Properties predicted by machine learning for known or invented materials

Calculations on Ca₂PrTlOsRh₃ (R3) with ML-r²SCAN yield a free-carrier plasma energy without interband screening of 2.63 eV.